Approximate values from a learned model for materials that may not exist.

P4/mmm NbIr (101) on top of I-42m Zr3GeO8 (001) by ML-r²SCAN+rVV10 with HSE06 band edges (remark: this method failed a lab check) -> electron barrier 1.5 eV
R3m NiS (02-21) on top of P41212 TeO2 (110) by ML-r²SCAN+rVV10 with HSE06 band edges (remark: this method failed a lab check) -> electron barrier 2.3 eV